Machine-learning estimates, not calculations

Calculations on Cl occupying one O site paired with substitutional La on the Zr site at nearest-neighbour distance in ZrSiO4 (I41/amd) with estimated HSE06 yield a stabilization energy of the pair in Cl_O(+1) + La_Zr(0) → Cl_O–La_Zr(+1) of 0.53 eV.